# Estimates from a network trained on simulations for real and hypothetical materials (not calculations)

With ML-r²SCAN, we obtain for a stack with a mixed oxide of gallium (50%) and holmium (50%) between amorphous SiO2 and amorphous HfO2 at a coverage of 3.6×10¹⁴ cations/cm² (remark: a learned potential made the glass; this method failed a lab check; the HfO2 is largely crystalline) a ΔVt of -0.146 V.
Calculations on In5Sc4 [I4/m] with ML-r²SCAN (remark: without LO-TO splitting) yield a highest Γ-point phonon frequency of 205 cm⁻¹.
With ML-r²SCAN+rVV10, we obtain for hexagonal Cs2Yb2Ta4Se13(10-12) surface [P6_3/mmc] a WF of 4.76 eV.
Calculations on monoclinic Li3(AsF6)Br2 [C2/m] with ML-HSE yield a predicted energy band gap of 4.03 eV.
With ML-HSE06 + SOC, we obtain for Al0.5625Ga0.4375P/Al0.9375Ga0.0625As0.0625P0.9375 on ZnS(110) (remark: this method failed a lab check) an Ec(Al0.9375Ga0.0625As0.0625P0.9375) - Ec(Al0.5625Ga0.4375P) of -0.23 eV.
Calculations on tetragonal TaBiO4 [I4_1md] with ML-r²SCAN, quasi-harmonic to first order yield an αV/3 at room temperature (r2SCAN) of 3.8 10⁻⁶/K.
With ML-r²SCAN with HSE06 band edges, we obtain for Co_{W} in orthorhombic La2WO6 [P2_12_12_1] (defect formation energy minimized over growth conditions) (remark: further charges may be stable) a formation energy ΔEf with the Fermi level at the center of the bandgap of 1.03 eV.
With ML-r²SCAN, we obtain for the interface between NiSc and zirconia (remark: a learned potential made the glass; this method failed a lab check) an effective work function of the metal on the dielectric of 3.62 eV.
With ML-r²SCAN, we obtain for orthorhombic Sn2PtO6(010) surface [Pnnm] a VBM depth below vacuum of 7.14 eV.
Calculations on hexagonal PtTe(20-21) surface [P6_3/mmc] with ML-r²SCAN+rVV10 yield a γ_surf of 0.58 J m-2.
With ML-r²SCAN+rVV10, we obtain for monoclinic CaTm2Te4 [P2/m] a B0 of 37.4 GPa.
With ML-r²SCAN+rVV10 with HSE06 band edges, we obtain for a zirconium diboride (10-11) [P6/mmm] contact to CuNbO3(021) [C2/m] (remark: this method failed a lab check) a ΦBn of 0.50 eV.